Surrogate-model predictions

A La_Hf-O_Hf pair in baddeleyite-type HfO₂ was studied in estimated HSE06 (remark: shallow levels aren't counted), where its (2-/3-) level relative to the valence band maximum equals 3.59 eV.